Compound & Functional & Remark & Metal gate effective work function [eV] \\
\hline
W3Ir in contact with a-HfSiO4 & ML-r2SCAN & a learned potential made the glass; this method failed a lab check & 4.39 \\